These calculated values have been blurred a little, so none is exact.

Estimated work of separation for the Na2Te(110) (Fm-3m)/AlN(10-10) (P63mc) interface (approximate r2SCAN+rVV10): about 1.38 J/m².
Method: approximate r2SCAN+rVV10; property: work of separation; structure: the Fe(110)/C(111) (diamond type) interface (remark: this method failed its lab check); value: about 2.8 J/m².
The work of separation obtained with approximate r2SCAN+rVV10 for the NiAl(110)/Zr-terminated orthorhombic perovskite-structured CaZrO3(010) interface (remark: this method failed a lab check: a work of adhesion's change between two substrates) is 0.66 J/m².
For reference, the approximate r2SCAN+rVV10 work of separation for the PdSb2(110) (Pa-3)/NiSb(10-10) (P63/mmc) interface is about 1.46 J/m².
Estimated work of separation for the BaF2(110) (Fm-3m)/TiO2(110) (P42/mnm) interface (approximate r2SCAN+rVV10): 0.2 J/m².
The predicted work of separation for the CdSe(111)A (F-43m)/Bi2Te2S(0001) (R-3m) interface, using approximate r2SCAN+rVV10, is about 0.33 J/m².
System: the Cd(0001)/monazite-structured LaPO4(010) interface (remark: this method failed a lab check: a work of adhesion's change between two substrates); functional: approximate r2SCAN+rVV10; work of separation: 0.91 J/m².
At the approximate r2SCAN+rVV10 level, the work of separation for the Cu2ZnGeTe4(001) (I-4)/Cu2CdGeSe4(001) (I-42m) interface is 0.94 J/m².
The entry for the Hf(0001) (P63/mmc)/BaPd(010) (Cmcm) interface records the approximate r2SCAN+rVV10 work of separation as 1.58 J/m².
Applied to R-3m Sr3V2O8(0001) on P4/ncc Sr3SiO5(110), approximate r2SCAN+rVV10 gives the work of separation as about 1.6 J/m².
What does approximate r2SCAN+rVV10 give for the work of separation of the Sm2O2Te(101) (I4/mmm)/TiO2(110) (P42/mnm) interface? 0.85 J/m².
At the approximate r2SCAN+rVV10 level, the work of separation for P-4m2 HgCdTe2(112) [zincblende (110)] on Fm-3m ZrO2(110) is 1.1 J/m².
